Estimated by a model fitted to DFT

formula & space group & case & theory & remark & result \\
\hline
bixbyite In2O3 & Ia-3 & As on In's site next to interstitial C & estimated hybrid DFT (HSE06) & - & pair binding energy (isolated defects minus complex) for (As$_{In}$-C$_{i}$)$^{2+}$ formed from As$_{In}^{0}$ + C$_{i}^{2+}$ 1.95 eV \\
baddeleyite-type hafnium dioxide & - & complex of a hafnium vacancy and an interstitial chromium atom & ML-predicted hybrid DFT (HSE06) & - & pair binding energy (isolated defects minus complex) for (V$_{Hf}$-Cr$_{i}$)$^{2-}$ formed from V$_{Hf}^{4-}$ + Cr$_{i}^{2+}$ 4.64 eV \\
beta-silicon nitride & P6$_3$/m & complex of a zirconium atom occupying a silicon lattice site and an interstitial sodium atom & surrogate hybrid DFT (HSE06) & - & pair binding energy (isolated defects minus complex) for (Zr$_{Si}$-Na$_{i}$)$^{1+}$ formed from Zr$_{Si}^{0}$ + Na$_{i}^{1+}$ 0.25 eV \\
MgO & Fm-3m & K on Mg's site next to Li on Mg's site & estimated hybrid DFT (HSE06) & shallow levels aren't counted & (1−/2−) thermodynamic transition level below the conduction band edge 4.98 eV \\
zincblende gallium(III) arsenide & F-43m & complex of a sulfur atom occupying an arsenic lattice site and a tantalum atom occupying a gallium lattice site & surrogate hybrid DFT (HSE06) & shallow levels aren't counted & (1+/0) thermodynamic transition level above the valence band edge 1.35 eV \\
Y3Al5O12 & Ia-3d & Ta migration by the interstitial mechanism, garnet, charge +3 & surrogate hybrid DFT (HSE06) & - & migration barrier 1.46 eV \\
diamond cubic silicon & Fd-3m & complex of a substitutional silver atom and a substitutional arsenic atom & estimated hybrid DFT (HSE06) & - & pair binding energy (isolated defects minus complex) for p-type limit, E$_F$ = E$_v$ 0.43 eV \\
baddeleyite (zirconium oxide) & - & complex of a germanium atom occupying a zirconium lattice site and a silicon atom occupying a zirconium lattice site & ML-estimated hybrid DFT (HSE06) & - & pair binding energy (isolated defects minus complex) for (Ge$_{Zr}$-Si$_{Zr}$)$^{2-}$ formed from Ge$_{Zr}^{2-}$ + Si$_{Zr}^{0}$ 0.57 eV \\